Ba3CdNb2O9 (P-3m1), at 300 K | ML-r²SCAN | percentage of lattice thermal conductivity from wave-like tunnelling 25
CdSnPAs (I212121), at 300 K | ML-r2SCAN+rVV10 | percentage of lattice thermal conductivity from wave-like tunnelling 1
Ca2Si5N8 (Cc), at 300 K | ML-r²SCAN | percentage of lattice thermal conductivity from wave-like tunnelling 11
monoclinic ZnMn2F6 (P2_1/c), T = 300 K | ML-r²SCAN | percentage of lattice thermal conductivity from wave-like tunnelling 17
tetragonal KPrMo2O8 (P4/nnc), T = 300 K | ML-r²SCAN | percentage of lattice thermal conductivity from wave-like tunnelling 18
monoclinic Cd2GaSbO6 (P2_1/c), T = 300 K | ML-r²SCAN | percentage of lattice thermal conductivity from wave-like tunnelling 12
orthorhombic La2Se2S (Cmcm), T = 300 K | ML-r²SCAN | percentage of lattice thermal conductivity from wave-like tunnelling 7
triclinic Dy3MgSi3GeS10 (P-1), T = 300 K | ML-r²SCAN | percentage of lattice thermal conductivity from wave-like tunnelling 21